Approximate values from a learned model for known or invented materials (not first-principles results):

orthorhombic Nb5V10In2Sb (space group No. 51) was studied in ML-DFT-r2SCAN, where its estimated energy band gap equals 0.00 eV.

The (10-1) surface of KEuP4O12 (space group P21) (from the bulk band edges) was studied in ML-DFT-r2SCAN, where its ionisation energy equals 7.82 eV.

The (2-1-11) surface of Y7Ge3P3Pt18 (space group P3) was studied in ML-DFT-r2SCAN, where its surface formation energy equals 1.35 J m-2.

Within ML-r2SCAN with hybrid band edges, amorphous Ho2Si2O7 on 4H-SiC (remark: a learned potential made the glass; this method failed a lab check; 4f levels left out) is found to have a conduction band offset (CBO, barrier for electrons) of 1.57 eV.

A neutral vacancy on the Zn sublattice (VZn) in tetragonal Ba8Zn8O23 (space group No. 107) (in the zinc-rich limit) was studied in ML-r2SCAN+U, where its formation energy equals 3.36 eV.

Within an ML model of a dielectric-dependent hybrid + SOC, La0.5Y0.5Al0.75Sc0.25O3/Sr0.5Pb0.5SnO3 on PbTiO3(001) (remark: this method failed a lab check) is found to have a conduction-band offset (Sr0.5Pb0.5SnO3 minus La0.5Y0.5Al0.75Sc0.25O3) of -2.83 eV.

Sr on the Sc site (SrSc) in tetragonal SrAgScF6 (space group No. 119) (in the growth limit that most favours this defect) was studied in ML-r2SCAN with HSE06 band edges (remark: further charges may be stable), where its ΔH_f (E_F = E_VBM + E_g/2) equals -0.53 eV.

Within ML-r2SCAN with HSE06 band edges, Zn vacancy in Zn2SnSiP4 (space group I-4) (in the growth that favours it most) (remark: further charges may be stable) is found to have a ΔH_f (E_F = E_VBM + E_g/2) of 1.76 eV.

Within ML-r2SCAN+rVV10, amorphous Si59Al23Zr18 oxynitride with 48% N (remark: a learned potential made the glass) is found to have a Young's modulus E of 158 GPa.

Within ML-DFT-r2SCAN, orthorhombic Ti3Sn (space group No. 63) is found to have a direction-averaged coefficient of linear thermal expansion (CLTE) at room temperature of 9.9 10⁻⁶/K.

Within ML-DFT-HSE06, CsTeF5 (space group Cc) is found to have an estimated energy band gap of 6.65 eV.

amorphous 39.5SiO2-33.1CaO-14B2O3-13.4Al2O3 (mol%) was studied in ML-r2SCAN+rVV10 (remark: a learned potential made the glass), where its density equals 2.59 g/cm³.